ML estimates for real and hypothetical materials (not simulated directly)

compound & symmetry & theory & electron effective mass [m_0] \\
\hline
InSbO₃ & P4̄3m & ML-DFT (r2SCAN) & 0.82 \\
sodium aluminium diphosphate & P2₁/c & ML-DFT (r2SCAN) & 0.51 \\
KSr₄LiCl₂O₁₂ & P1 & ML-DFT (r2SCAN) & 0.82 \\
K₂RbNaTi₂Cl₁₂ & P3̄1c & ML-r2SCAN+rVV10 & 13.6 \\